Machine-learning estimates, not calculations

At the surrogate r²SCAN+rVV10 level, a CuAu (110)/CuCl (110) junction (remark: this method failed a lab check: work of separation) shows a work of separation of 0.96 J/m². According to surrogate r²SCAN+rVV10, a Pr (0001)/Pt5Se4 (001) junction has a work of separation of 2.85 J/m². According to surrogate r²SCAN+rVV10, a Ta2N (11-2-1)/WS2 (0001) junction (remark: this method failed a lab check: work of separation) has a work of separation of 1.21 J/m². At the surrogate r²SCAN+rVV10 level, a Sn (100)/TaRu (101) junction shows a work of separation of 2.86 J/m². According to surrogate r²SCAN+rVV10, Pd (001) on a TiO2 (101) (rutile type) substrate (remark: this method failed a lab check: a work of adhesion's change between two substrates) has a work of separation of 1.31 J/m². At the surrogate r²SCAN+rVV10 level, a Pd2B (110)/V3Sb (111) junction shows a work of separation of 3.42 J/m². According to surrogate r²SCAN+rVV10, P63/mmc Ta2GaC(0001) on Cmcm Nb2B3(010) has a work of separation of 4.68 J/m². According to surrogate r²SCAN+rVV10, a Ta (100)/ZnO (11-20) junction (remark: this method failed a lab check: work of separation) has a work of separation of 3.07 J/m².